- HoHf2Mn9 (space group R-3m), (01-12) surface: ML-r²SCAN work function φ 3.80 eV
- Ca2Cd3Tl4 (space group Cmce), (110) surface: ML-r²SCAN work function φ 3.66 eV
- SnCuRu$_2$Sc$_4$ (10-14) (space group R-3m, No. 166): ML-r²SCAN work function φ 3.48 eV
- Ir$_3$RhSi$_2$ (110) (space group Pmc2$_1$, No. 26): ML-r²SCAN work function φ 5.03 eV
- Zr$_3$PbIn$_4$ (312) (space group I4/mcm, No. 140): ML-r²SCAN work function φ 4.02 eV
- PdBaSi$_2$ (001) (space group Cmcm, No. 63): ML-r²SCAN work function φ 3.16 eV
- Zn$_2$Au$_2$MgBa (10-10) (space group P-3m1, No. 164): ML-r²SCAN work function φ 3.46 eV
- TbLa$_5$ (031) (space group Cmcm, No. 63): ML-LDA work function φ 3.30 eV
- ReNiN2 (space group Amm2), (031) surface: ML-r²SCAN work function φ 5.01 eV
- DyTi2Pt4 (space group I4/mmm), (103) surface: ML-r²SCAN work function φ 3.89 eV
- NaTiGeRuW (103) (space group P-4, No. 81): ML-r²SCAN work function φ 3.42 eV
- InIrCa$_4$ (110) (space group C2/c, No. 15): ML-r²SCAN work function φ 2.74 eV
- YGaSb$_3$Rh (101) (space group Pnna, No. 52): ML-r2SCAN+rVV10 work function φ 4.37 eV
- Ac3PbC (space group Pm-3m), (210) surface: ML-r²SCAN work function φ 2.61 eV
- ZrNb7N12 (space group P-31m), (2-1-11) surface: ML-r²SCAN work function φ 4.33 eV
- Al$_8$PtSc$_2$ (113) (space group P4/mmm, No. 123): ML-r²SCAN work function φ 4.39 eV